Estimates, from a fitted model

For each compound: ML-estimated mean atomic volume [Å³]; ML-estimated formation enthalpy [eV/atom]; ML-estimated linear thermal expansion coefficient [10⁻⁶ K⁻¹]
DyGaTm (Pnma): 25.4, -0.57, 12.1
Na2PH11N2O4: 9.48, -1.0, 27.7
Tb₃Al₁₀Co₂₉Si₄: 12.59, -0.45, 11.3
Rb2Al2V2S9: 25.4, -1.2, 22.7
Cs₇Ca₂Be₃H₁₇: 19.68, -0.38, 23.6
EuAgBi₂: 27.7, -0.56, 19.2
RbSm₂S₅Ag₃: 23.7, -1.4, 14.8
SrSi2F6: 15.91, -3.4, 21.7
CoBiPbO₅: 13.28, -1.2, 9.2
Sr₄ScWO₈: 14.25, -3.1, 10.6
TmCoAsP: 16.67, -1.0, 11.5
K0.9Sr0.1: 72.8, -0.02, 59.0
Ce₃Cr₂W₆: 18.78, 0.04, 7.0
Sr₄Mg₂Ga₄Ag₂S₁₃: 23.0, -1.4, 11.9
Ca2TaN3: 15.39, -1.4, 9.2
AgYGeO₄: 14.12, -2.3, 6.0
Ba2MgNbO6: 13.47, -3.2, 9.7
Ho2SiS: 22.1, -1.6, 10.8
Zr2Bi3 (Immm): 26.3, -0.54, 12.7
NaAs(HO₂)₂: 11.74, -1.5, 22.4
ZnFeO₂F: 10.94, -2.0, 10.3
Ba₃NaNbS₆: 26.5, -1.9, 18.6
C₁₇H₁₄B₀.₀₄N₁.₉₆: 10.04, 0.07, 30.0
Ba2CeAsO6: 15.36, -3.0, 9.2